Rough figures, taken from calculations and perturbed at random

## β-Ga2O3 (C2/m), Fe on Ga's site next to interstitial Li
approximate HSE06 hybrid DFT results
E_bind (positive if bound) for Fe_{Ga}⁺ + Liᵢ⁺ -> (Fe_{Ga}-Liᵢ)²⁺: 0.12 eV

## 4H-silicon carbide, complex of a boron substitutional on carbon and a gallium substitutional on silicon
approximate HSE06 hybrid DFT results
trap level Et − Ev (2−/−): 1.4 eV

## o-hafnium oxide (No. 29), complex of a strontium substitutional on hafnium and a tantalum substitutional on hafnium
approximate HSE06 hybrid DFT results
remark: the host may rearrange around Sr_Hf–Ta_Hf(+2); the host may rearrange around Sr_Hf(+1)
E_bind (positive if bound) for Sr_{Hf}⁺ + Ta_{Hf}⁺ -> (Sr_{Hf}-Ta_{Hf})²⁺: 0.07 eV

## Si (Fd-3m), Ge migration by the interstitial mechanism, diamond-cubic, charge 0
approximate HSE06 hybrid DFT results
migration barrier in all three dimensions: 0.27 eV

## zinc selenide (ZnSe), migration of the hafnium interstitial, q=+4
approximate r2SCAN meta-GGA results
remark: In r2SCAN a form with the displaced host atom further from the guest, or the host further rearranged, lies up to 0.1 eV below the lowest compact form
migration barrier in all three dimensions: 0.85 eV

## disilicon dinitride oxide (Si₂N₂O) (No. 36), complex of a fluorine substitutional on oxygen and a hydrogen interstitial defect
approximate HSE06 hybrid DFT results
remark: the host may rearrange around F_O–H_i(0); the host may rearrange around F_O(0)
E_bind (positive if bound) for neutral defects: 3.86 eV

## rhombohedral lanthanum aluminate, complex of a silicon substitutional on aluminum and a strontium substitutional on lanthanum
approximate HSE06 hybrid DFT results
E_bind (positive if bound) for neutral defects: 4.89 eV

## wurtzite ZnO (P63mc), Al on Zn's site next to interstitial H
approximate HSE06 hybrid DFT results
E_bind (positive if bound) for Al_{Zn}⁺ + Hᵢ⁺ -> (Al_{Zn}-Hᵢ)²⁺: -0.49 eV

## cubic indium oxide, complex of a silicon substitutional on indium and a silicon substitutional on indium
approximate HSE06 hybrid DFT results
E_bind (positive if bound) for Si_{In}⁺ + Si_{In}⁺ -> (Si_{In}-Si_{In})²⁺: -0.01 eV

## alpha-alumina (No. 167), complex of a zirconium substitutional on aluminum and a hydrogen interstitial defect
approximate HSE06 hybrid DFT results
E_bind (positive if bound) for neutral defects: 3.65 eV

## aluminum nitride (AlN), complex of a gallium substitutional on aluminum and a lithium substitutional on aluminum
approximate HSE06 hybrid DFT results
trap level Et − Ev (−/0): 1.26 eV

## β-silicon nitride, migration of the phosphorus interstitial, q=+1
approximate r2SCAN meta-GGA results
migration barrier along [0 0 1]: 0.56 eV

## IGZO (InGaZnO₄) (No. 10), complex of an aluminum substitutional on gallium and a fluorine interstitial defect, ordered arrangement of the alloy atoms
approximate HSE06 hybrid DFT results
remark: Al_Ga–F_i(+1) can rearrange into a lower defect; Al_Ga–F_i can rearrange into a lower defect; F_i(+1) can rearrange into a lower defect; F_i can rearrange into a lower defect
E_bind (positive if bound) for Al_{Ga}⁰ + Fᵢ⁺ -> (Al_{Ga}-Fᵢ)⁺: 0.08 eV

## 2H-tungsten diselenide (No. 194), complex of a nitrogen substitutional on selenium and an oxygen substitutional on selenium
approximate HSE06 hybrid DFT results
E_bind (positive if bound) for N_{Se}⁰ + O_{Se}⁰ -> (N_{Se}-O_{Se})⁰: -0.07 eV

## 2H-molybdenum disulfide, complex of a titanium substitutional on molybdenum and a hydrogen interstitial defect
approximate HSE06 hybrid DFT results
trap depth Ec − Et (−/0): 0.98 eV

## ordered Hf₀.₅Zr₀.₅O₂ (No. 7), complex of a fluorine substitutional on oxygen and a scandium substitutional on hafnium, ordered arrangement of the alloy atoms
approximate HSE06 hybrid DFT results
trap level Et − Ev (2−/−): 5.95 eV